Estimates, from a fitted model

# ML-estimated forbidden gap [eV]; ML-estimated enthalpy of formation [eV/atom]; ML-estimated hardness [GPa]; ML-estimated highest phonon frequency [THz]; ML-estimated volume modulus [GPa]
CaZnTeO: 2.8 -1.85 2.98 16.7 59
HgIn2SSe3 (P1, No. 1): 1.6 -0.56 1.51 9.10 33
Mn2CuO2Br2: 2.2 -1.38 3.28 17.0 37
Li2In2Si0.95Ge0.05S6: 3.6 -1.03 2.70 16.2 35
Mo0.28W0.72S2: 2.1 -0.92 6.7 13.9 56
Cd0.9Zn0.1In2Se4: 1.7 -0.67 1.70 6.51 35
RuSi0.81Ge0.19: 0.27 -0.60 11.8 13.6 210
Fe0.25Mg0.75Te: 1.8 -0.80 1.49 8.03 36
Dy0.4Ga0.6Br3: 4.0 -1.49 0.84 8.54 13
RbYGeSe4: 2.2 -1.30 1.99 9.03 23
Y(CuS)3: 1.7 -1.05 2.73 9.89 78
SnZr0.5Ti0.5Se3: 0.74 -0.98 1.39 8.20 32
ZnHg3Se2Cl3.7Br0.3: 2.3 -0.79 0.64 10.0 26
Tm0.72Dy0.28VO4: 3.6 -3.17 6.8 27.1 140
Ag3P2Au: 0.78 -0.01 1.72 9.46 80
Li5GaTe4: 2.1 -0.96 1.61 10.7 26
Be2Bi3Se3Cl7: 2.0 -1.01 1.01 17.2 25
SrLiAsSe4: 1.8 -0.99 1.55 10.7 28
zirconium nitride fluoride (ZrNF): 3.1 -2.80 11.7 20.3 170
Ti2N2Se: 1.0 -1.50 7.1 18.7 170
NaMn0.95Ca0.05VO4: 2.2 -2.36 4.62 26.2 80
Sn0.1Sr0.9Se0.9S0.1: 2.8 -2.11 2.10 6.32 47
GaP0.9Sb0.1: 2.0 -0.47 8.3 11.3 80
AlAgHg2Se4: 1.0 -0.47 1.13 10.8 50
BiPH2O5 (P21): 4.0 -1.70 3.07 72.6 52
Gd2GeMgO6: 5.8 -3.21 9.8 21.3 170
BaSmH5: 2.8 -0.63 3.31 39.5 44
Na0.9Li0.1In3Se5: 2.2 -0.78 1.66 8.38 27
Cs2K8CrCl5O4: 2.4 -1.93 1.09 14.8 24
CdO0.53Te0.47: 1.0 -0.87 1.44 12.9 63
Mo0.6W0.4S2: 2.0 -0.95 6.1 13.9 54
Er2.7Dy0.3GaS6: 2.7 -1.96 4.19 11.5 78